Machine-learning estimates, not calculations

Ba (110) coating on Ti-terminated Ti3SiC2 (0001) by ML-estimated r2SCAN+rVV10 (remark: this method has passed no lab check, and failed one on pairs that react) => ideal work of separation 1.69 J/m²
Pnma FeB(210) on P4/mmm BaNb4O6(100) by ML-estimated r2SCAN+rVV10 => ideal work of separation 3.31 J/m²
Ta (110)/AgInSe2 (101) stack by ML-estimated r2SCAN+rVV10 (remark: this method failed a lab check: work of separation) => ideal work of separation 2.76 J/m²
Nb2Se3 (10-1)/CuInS2 (110) stack by ML-estimated r2SCAN+rVV10 (remark: this method failed a lab check: work of separation) => ideal work of separation 0.39 J/m²
PtGe (001)/CaCl2 (010) stack by ML-estimated r2SCAN+rVV10 (remark: this method failed a lab check: work of separation) => ideal work of separation 0.34 J/m²
KBrO3 (11-20)/BaNb2O6 (010) stack by ML-estimated r2SCAN+rVV10 => ideal work of separation 0.71 J/m²
Cr3C (010)/cubic C (111) stack by ML-estimated r2SCAN+rVV10 (remark: this method failed a lab check: work of separation) => ideal work of separation 6.88 J/m²
WSi2 (001)/AuZn (110) stack by ML-estimated r2SCAN+rVV10 => ideal work of separation 2.4 J/m²